crystal & functional & remark & gate electrode EWF [eV] \\
\hline
amorphous ZrO$_2$ with a largely disordered Nb$_3$Os metal gate & ML-r2SCAN & a learned potential made the glass; this method failed a lab check & 3.82 \\
amorphous Al$_2$O$_3$ with a crystalline HfMoC$_2$ metal gate & ML-r2SCAN & a learned potential made the glass; this method failed a lab check & 3.92 \\
Hf3Sn on amorphous ZrO2 with 4.5 O/nm² between them & ML-r2SCAN & a learned potential made the glass; this method failed a lab check & 3.61 \\
crystalline Tc3Ta on amorphous HfO2 & ML-r2SCAN & a learned potential made the glass; this method failed a lab check & 4.12 \\
amorphous ZrO$_2$ with a Cu metal gate & ML-r2SCAN & a learned potential made the glass; this method failed a lab check & 4.08 \\
amorphous SiO$_2$ with a Ni$_3$Ga metal gate & ML-r2SCAN & a learned potential made the glass; this method failed a lab check & 4.34 \\
crystalline MoZrC2 on amorphous HfO2 with 2 O/nm² between them & ML-r2SCAN & a learned potential made the glass; this method failed a lab check & 3.88 \\
crystalline W3VC4 on amorphous HfO2 with 2 O/nm² between them & ML-r2SCAN & a learned potential made the glass; this method failed a lab check & 4.94 \\